Formula	Space group	Case	Method	Remark	Result
Sc2MgRh3	P-3m1	-	ML-r2SCAN, quasi-harmonic to first order	-	r²SCAN orientation-averaged coefficient of linear thermal expansion at 300 K 10 ppm/K
film of AlTaO₄ (010) (Pbcn) on WSe₂ (0001) (P6₃/mmc)	-	-	ML-r2SCAN+rVV10 with HSE06 band edges	-	band offset VBM(AlTaO₄) − VBM(WSe₂) -2.4 eV
Cs₂Na₃InO₄(100) surface	C2/c	-	ML-r2SCAN meta-GGA	-	surface energy γ 0.5 J/m2
Cmcm Hf3AlN(001) on C2/m Sc2Sn2O7(010)	-	-	ML-r2SCAN+rVV10 with HSE06 band edges	this method failed a lab check	electron barrier height 0.4 eV
BaAgP₃O₉	P2₁2₁2₁	N atom occupying an O lattice site (N(O))	ML-r2SCAN with HSE06 band edges	further charges may be stable	charge-state transition level (0/-) referenced to the VBM 1.8 eV
HgTeSbI(001) surface	Pmma	-	ML-r2SCAN+rVV10	-	surface energy γ 0.2 J/m2
LaGdHf₂O₇(010) surface	Imma	from the bulk band edges	ML-r2SCAN meta-GGA	-	ionisation energy 5.2 eV
Rb₂LiNiCl₆	P3̄m1	-	ML-HSE06 hybrid DFT	-	predicted band gap 0.0 eV
Ag₃Mo₃Sn	Cm	-	ML-r2SCAN meta-GGA	-	bulk resistivity at room temperature 27 μΩ cm
amorphous Ge₂₄.₇Sc₁₅.₁O₃₆.₇N₂₃.₅	-	-	ML-r2SCAN+rVV10	a learned potential made the glass	Young modulus 115 GPa
La3Ni6Al2	Im-3m	-	ML-r2SCAN meta-GGA	-	bulk resistivity at room temperature 112 μΩ cm
Ni (001)–rock salt-type LiCl (001) interface	-	-	ML-r2SCAN+rVV10 with HSE06 band edges	-	electron barrier height 3.6 eV
Ta₉Ir₈AuGa₂Ge₇	I4̄m2	-	ML-r2SCAN meta-GGA	-	incompressibility 205 GPa
ordered Ga₀.₅Al₀.₅As	P4̄m2	S atom occupying an As lattice site (S(As)), in the growth that favours it most	ML-r2SCAN with HSE06 band edges	further charges may be stable	formation energy with the Fermi level at midgap 0.7 eV
Ca₅S₄I	I4/mmm	-	ML-r2SCAN+rVV10	-	predicted band gap 0.0 eV
BL Sb₂S₂O	-	-	ML-r2SCAN+rVV10	this method failed a lab check	W_sep 0.35 J/m2
Sb₂S₃ (100) (Pnma)/Cu (110) (Fm3̄m), lattice match 4	-	-	ML-r2SCAN+rVV10	this method failed a lab check	ideal work of separation 1.4 J/m2
SrSnO₃	Pm3̄m	Mn atom occupying a Sn lattice site (Mn(Sn))	ML-r2SCAN with HSE06 band edges	further charges may be stable	charge-state transition level (0/-) referenced to the VBM 2.7 eV
In	Fm3̄m	gallium dissolved at low concentration	ML-r2SCAN meta-GGA	-	E_sol relative to the pure solute element 0.4 eV
NdGd₁₆Bi₇O₃₆	Pbam	Fe atom occupying a Gd lattice site (Fe(Gd))	ML-r2SCAN with HSE06 band edges	further charges may be stable; 4f levels left out	charge-state transition level (+/0) referenced to the VBM 0.7 eV
Pd11Bi5	R3m	-	ML-r2SCAN meta-GGA	-	unscreened plasma frequency 3.0 eV
1L-SnS/TiSe₂	-	-	ML-r2SCAN+rVV10	-	work of adhesion W_adh for rigid separation 0.4 J/m2
Dy₁₂Re₅C₁₅	P6̄2m	-	ML-r2SCAN meta-GGA	-	incompressibility 143 GPa
KTa₀.₂₅Nb₀.₇₅O₃/LaGaO₃ heterojunction, pseudomorphic on LaLuO₃(001)	-	-	an ML model of a dielectric-dependent hybrid + SOC	this method failed a lab check	band offset CBM(LaGaO₃) − CBM(KTa₀.₂₅Nb₀.₇₅O₃) 2.0 eV